Output of a DFT surrogate (not first-principles results):

We ran ML-DFT-r2SCAN on Sr3La4Zn3Te10S2 (P-1) (temperature: 300) and found that its mean κ_lat at 300 K with no phonon–isotope scattering (r2SCAN phonon BTE) is 0.64 W/m·K.
We ran ML-DFT-r2SCAN on FeAgCr2O8 (#82) (at 300 K) and found that its lattice thermal conductivity κl in the absence of isotopic disorder is 1.46 W/m·K.
When NaAgMgF4 (#74) (at 300 K) is calculated with ML-DFT-r2SCAN, the lattice thermal conductivity κl in the absence of isotopic disorder is 2.13 W/m·K.
When RhTiPaO6 (#7) (temperature: 300) is calculated with ML-DFT-r2SCAN, the mean κ_lat at 300 K with no phonon–isotope scattering (r2SCAN phonon BTE) is 6.5 W/m·K.
We ran ML-DFT-r2SCAN on Ca2In2O5 (#12) (at 300 K) and found that its lattice thermal conductivity κl in the absence of isotopic disorder is 6.8 W/m·K.
When Sr3SbAs3O (Pnma) is calculated with ML-DFT-r2SCAN, the mean κ_lat at 300 K with no phonon–isotope scattering (r2SCAN phonon BTE) is 2.20 W/m·K.
We ran ML-DFT-r2SCAN on YScS3 (#62) (at 300 K) and found that its lattice thermal conductivity κl in the absence of isotopic disorder is 2.04 W/m·K.
When Sr3Dy2Zn26S32 (#9) is calculated with ML-r2SCAN+rVV10, the mean κ_lat at 300 K with no phonon–isotope scattering (r2SCAN phonon BTE) is 2.13 W/m·K.
We ran ML-r2SCAN+rVV10 on TiGe11N16 (#6) and found that its mean κ_lat at 300 K with no phonon–isotope scattering (r2SCAN phonon BTE) is 62 W/m·K.
We ran ML-DFT-r2SCAN on CuCd2InS4 (#121) (at 300 K) and found that its lattice thermal conductivity κl in the absence of isotopic disorder is 7.8 W/m·K.
We ran ML-DFT-r2SCAN on CdBi4O9 (#36) (temperature: 300) and found that its mean κ_lat at 300 K with no phonon–isotope scattering (r2SCAN phonon BTE) is 1.34 W/m·K.
When ScAuSi (F-43m) (at 300 K) is calculated with ML-DFT-r2SCAN, the lattice thermal conductivity κl in the absence of isotopic disorder is 15.0 W/m·K.
When LiPdPS4 (P42/mnm) (at 300 K) is calculated with ML-r2SCAN+rVV10, the lattice thermal conductivity κl in the absence of isotopic disorder is 3.6 W/m·K.
We ran ML-DFT-r2SCAN on KSiH3 (Pnma) (temperature: 300) and found that its mean κ_lat at 300 K with no phonon–isotope scattering (r2SCAN phonon BTE) is 1.54 W/m·K.
We ran ML-DFT-r2SCAN on LaPrBi6B8O24 (#155) and found that its mean κ_lat at 300 K with no phonon–isotope scattering (r2SCAN phonon BTE) is 1.15 W/m·K.
We ran ML-r2SCAN+rVV10 on ordered CdTe0.75Se0.25 (#215) (at 300 K) and found that its lattice thermal conductivity κl in the absence of isotopic disorder is 3.7 W/m·K.
When K2LiInBi2 (#72) is calculated with ML-DFT-r2SCAN, the mean κ_lat at 300 K with no phonon–isotope scattering (r2SCAN phonon BTE) is 1.28 W/m·K.
We ran ML-DFT-r2SCAN on Ac4MnOS6 (#186) (at 300 K) and found that its lattice thermal conductivity κl in the absence of isotopic disorder is 0.72 W/m·K.
When Y3Cu3P4 (#220) (at 300 K) is calculated with ML-DFT-r2SCAN, the lattice thermal conductivity κl in the absence of isotopic disorder is 3.16 W/m·K.
When NiBa2Se6 (C2/m) (at 300 K) is calculated with ML-r2SCAN+rVV10, the lattice thermal conductivity κl in the absence of isotopic disorder is 1.13 W/m·K.
We ran ML-DFT-r2SCAN on K2MgIn2Te9 (#111) (temperature: 300) and found that its mean κ_lat at 300 K with no phonon–isotope scattering (r2SCAN phonon BTE) is 0.53 W/m·K.
We ran ML-DFT-r2SCAN on LaTi3O6 (#146) (at 300 K) and found that its lattice thermal conductivity κl in the absence of isotopic disorder is 5.5 W/m·K.
We ran ML-DFT-r2SCAN on BaSc3GaF14 (P-1) (at 300 K) and found that its lattice thermal conductivity κl in the absence of isotopic disorder is 1.82 W/m·K.
We ran ML-DFT-r2SCAN on C5H4Br13Cu5N (P21) (at 300 K) and found that its lattice thermal conductivity κl in the absence of isotopic disorder is 0.45 W/m·K.